These calculated values have been blurred a little, so none is exact.

Within approximate r2SCAN+rVV10 with HSE06 band edges, the valence-band edge of HfS2 above that of SnS2 for a vertical SnS2/HfS2 heterostructure of monolayers (remark: this method failed a lab check: barrier for holes) comes to about 0.6 eV.
Note that the approximate hybrid DFT (HSE06) pairing energy (neutral defects, isolated defects minus complex) for the (Y_{Ge} + Y_{Ge}) complex in alpha-quartz GeO2 (remark: Y_Ge can rearrange into a lower defect) is about 2.65 eV.
For reference, the approximate DFT (r2SCAN) energy of the highest saddle point for an impurity jump for migration of the Nb_{Ag}–V_{Ag} pair in fcc Ag (Fm-3m) is 1.05 eV.
Note that the approximate DFT (r2SCAN) lowest obtained energy ΔE_min at 4.57 Å defect spacing and charge +1, measured from the closest-pair configuration for the (La_{Zr} + V_{O}) complex in monoclinic ZrO2 (P2_1/c) is 0.9 eV.
For a system consisting of a Σ5(210) grain boundary in Cu with C in hole 1, the approximate r2SCAN (VASP, on a learned potential's structure, cutoff ev: 450, mesh ang: 32) grain boundary segregation energy per defect is about -0.62 eV.
The approximate dielectric-dependent hybrid + SOC result for the conduction-band edge of KTa0.25Nb0.75O3 above that of LaGaO3 of LaGaO3/KTa0.25Nb0.75O3 on KTa0.25Nb0.75O3(001) (remark: this method failed a lab check: barrier for electrons) is about -2.39 eV.
Here the conduction-band edge of BaZrN2 above that of PtAs2 for the BaZrN2(001) [P4/nmm]/PtAs2(100) [Pa-3] heterojunction is given by approximate r2SCAN+rVV10 with HSE06 band edges as about 0.16 eV.
The approximate r2SCAN with HSE06 band edges functional places the hole injection barrier for a ZrB2 contact on Cd2SeTe(001) (remark: this method failed a lab check: a barrier's change between two contacts on one III–V crystal; this method failed a lab check: a barrier's change between two nitrides or other such compounds on Si or Ge) at about 0.74 eV.
Within approximate DFT (r2SCAN), the dopant segregation energy (interface minus Si bulk) for C_Ge or C_Si at the Si0.5Ge0.5/Si(111) interface (incorporated dose: 0.65x10^14 at/cm2) (remark: the alloy is an ordered stand-in) comes to about 0.0 eV.
If you need the (2+/1+) level relative to the valence band maximum for Lu on Hf's site next to Y on Hf's site in monoclinic HfO2 (P21/c) (remark: the host may rearrange around Lu_Hf–Y_Hf(+2); the host may rearrange around Lu_Hf–Y_Hf(+1)), approximate PBE0 gives about 0.5 eV.
In this work, the valence-band edge of PtSe2 above that of ZrSeS for a vertical ZrSeS/PtSe2 heterostructure of monolayers (remark: this method failed a lab check: barrier for holes) at the approximate r2SCAN+rVV10 with HSE06 band edges level is 0.42 eV.
For the (Ge_{Al} + N_{O}) complex in α-Al2O3 (R-3c), the approximate hybrid DFT (HSE06) pairing energy (neutral defects, isolated defects minus complex) is about 4.42 eV.
For reference, the approximate r2SCAN with HSE06 band edges electron injection barrier for a BaSi6 contact on Si(001), with B segregation (remark: this method failed its lab check) is 0.37 eV.
The approximate DFT (r2SCAN) GB segregation free energy for Mn-doped hcp-Co at 850 K is about -0.3 eV.
The dopant segregation energy (interface minus Ge bulk) for Si0.5Ge0.5 on Ge(001) with a substitutional S impurity (Ge or Si site) at the interface (incorporated dose: 1.55x10^14 at/cm2) (remark: the alloy is an ordered stand-in), according to approximate hybrid DFT (HSE06), is -0.2 eV.
